Predictions of a model fitted to DFT for known or invented materials (not simulated directly):

Formula; Theory; Remark; Result
In0.5Ga0.5As0.75Sb0.25/InAs heterojunction, coherently strained to (001)-oriented GaSb; ML-HSE06+SOC; this method failed a lab check; valence band offset Ev(In0.5Ga0.5As0.75Sb0.25) − Ev(InAs) 0.28 eV
AlAs0.6875P0.3125/Al0.5Ga0.5P on GaAs(001); ML-HSE06+SOC; this method failed a lab check; valence band offset Ev(AlAs0.6875P0.3125) − Ev(Al0.5Ga0.5P) -0.07 eV
Si0.03125Ge0.96875/Ge heterojunction, coherently strained to (001)-oriented Si; ML-HSE06+SOC; this method failed a lab check; valence band offset Ev(Si0.03125Ge0.96875) − Ev(Ge) -0.04 eV
AlAs0.3125Sb0.6875/Hg0.5625Zn0.25Mg0.1875S on GaSb(001); ML-HSE06+SOC; this method failed a lab check; valence band offset Ev(AlAs0.3125Sb0.6875) − Ev(Hg0.5625Zn0.25Mg0.1875S) 0.90 eV
GaAs/In0.75Al0.1875Ga0.0625As heterojunction, coherently strained to (001)-oriented AlAs; ML-HSE06+SOC; this method failed a lab check; valence band offset Ev(GaAs) − Ev(In0.75Al0.1875Ga0.0625As) -0.14 eV
In0.5Al0.125Ga0.375P/Al0.5625Ga0.4375As heterojunction, coherently strained to (001)-oriented GaAs; ML-HSE06+SOC; this method failed a lab check; valence band offset Ev(In0.5Al0.125Ga0.375P) − Ev(Al0.5625Ga0.4375As) -0.23 eV
In0.6875Al0.125Ga0.1875As/In0.5625Ga0.4375P heterojunction, coherently strained to (001)-oriented InP; ML-HSE06+SOC; this method failed a lab check; valence band offset Ev(In0.6875Al0.125Ga0.1875As) − Ev(In0.5625Ga0.4375P) 0.26 eV
Si0.46875Ge0.53125/Si0.6875Ge0.28125Sn0.03125 heterojunction, coherently strained to (001)-oriented Si0.5Ge0.5; ML-HSE06+SOC; this method failed a lab check; valence band offset Ev(Si0.46875Ge0.53125) − Ev(Si0.6875Ge0.28125Sn0.03125) 0.12 eV
CdSe0.9375Te0.0625/In0.6875Ga0.3125As0.625Sb0.375 heterojunction, coherently strained to (001)-oriented In0.25Ga0.75Sb; ML-HSE06+SOC; this method failed a lab check; valence band offset Ev(CdSe0.9375Te0.0625) − Ev(In0.6875Ga0.3125As0.625Sb0.375) -0.99 eV
InAs/In0.1875Al0.4375Ga0.375Sb heterojunction, coherently strained to (001)-oriented GaSb; ML-HSE06+SOC; this method failed a lab check; valence band offset Ev(InAs) − Ev(In0.1875Al0.4375Ga0.375Sb) -0.49 eV
CdS0.375Te0.625/Hg0.0625Mg0.9375S heterojunction, coherently strained to (001)-oriented CdSe0.0625Te0.9375; ML-HSE06+SOC; this method failed a lab check; valence band offset Ev(CdS0.375Te0.625) − Ev(Hg0.0625Mg0.9375S) 1.10 eV
CdSe/GaSb heterojunction, coherently strained to (001)-oriented InAs; ML-HSE06+SOC; this method failed a lab check; valence band offset Ev(CdSe) − Ev(GaSb) -1.44 eV